Estimates, from a fitted model

GeC datasheet
ML-estimated work function φ (typ.): 4.9 electron-volts